According to ML-HSE, C6H13O3P in P2_1/m has an estimated energy band gap of 7.24 eV. At the ML-HSE level, LiWO6As in P-1 shows an estimated energy band gap of 4.82 eV. According to ML-HSE, SrHg(SO4)2 in C2/m has an estimated energy band gap of 4.45 eV. According to ML-GW (G₀W₀@r²SCAN), Bi2Ba3Se6 in C2/m has an estimated energy band gap of 1.51 eV. At the ML-HSE level, Cr2SnSe5 in P-1 shows an estimated energy band gap of 0.63 eV. At the ML-HSE level, Cd7Cu16GeSi8Se24S8 in Cm shows an estimated energy band gap of 1.61 eV. At the ML-HSE level, InMgNaO3 in Imm2 shows an estimated energy band gap of 4.01 eV. According to ML-HSE, ordered Mg0.25Zn0.75S in I-4m2 has an estimated energy band gap of 3.60 eV. According to ML-G0W0 with spin-orbit coupling, Cu2Cd5Be2Te3Se6 in P1 has an estimated energy band gap of 0.76 eV. According to ML-HSE, Y2CaSe4 in Cmcm has an estimated energy band gap of 1.68 eV. According to ML-HSE, Sn2LiF6 in P-31m has an estimated energy band gap of 0.11 eV. At the ML-HSE level, ScCa3Li4PN6 in P2/m shows an estimated energy band gap of 2.78 eV. According to ML-HSE, Sn3Cd2O8 in Fm-3m has an estimated energy band gap of 2.89 eV. At the ML-HSE level, YInN2 in Pnma shows an estimated energy band gap of 1.89 eV. According to ML-evGW0, Ag2AlBS4 in I-4 has an estimated energy band gap of 3.61 eV. According to ML-HSE, ZrTe2O6 in Pa-3 has an estimated energy band gap of 5.00 eV. According to an ML model of an optimally tuned hybrid with spin-orbit coupling, ScF3 in P-62c has an estimated energy band gap of 11.24 eV. According to ML-HSE, ordered K2.5Li0.5Sb in P6_3/mmc has an estimated energy band gap of 1.00 eV. At the ML-DD-RSH-CAM with spin-orbit coupling level, AcInN2 in P-4m2 shows an estimated energy band gap of 1.12 eV. At the ML-HSE level, AlRa3O5 in P4/ncc shows an estimated energy band gap of 1.33 eV. At the ML-HSE level, AuZnF5 in P-1 shows an estimated energy band gap of 3.85 eV. According to ML-HSE, Ba5Mg10Br12F18 in Cmmm has an estimated energy band gap of 5.90 eV. At the ML-HSE level, ZnSrSiS4 in P3_1 shows an estimated energy band gap of 4.06 eV. At the ML-HSE level, Fr4Sr3Y4MgBr24 in P312 shows an estimated energy band gap of 5.24 eV. According to ML-HSE, Ba4Sb6Se19 in I23 has an estimated energy band gap of 1.23 eV. According to ML-HSE, Sr4H6C2SO12 in P2_12_12_1 has an estimated energy band gap of 6.77 eV. At the ML-HSE level, Pd2S2F2 in C2 shows an estimated energy band gap of 0.56 eV. At the ML-HSE level, Ca5Si3Ge2Bi6Pd4O30 in C2/m shows an estimated energy band gap of 2.19 eV. At the ML-HSE level, Ni21Sb3Te2Se10 in I4mm shows an estimated energy band gap of 0.00 eV. At the ML-HSE level, AuZn2SbO6 in Ibca shows an estimated energy band gap of 2.95 eV. According to ML-G0W0 with spin-orbit coupling, GeS3O8 in Ia-3 has an estimated energy band gap of 6.21 eV. At the ML-HSE level, MnHfF4 in P21/c shows an estimated energy band gap of 2.14 eV.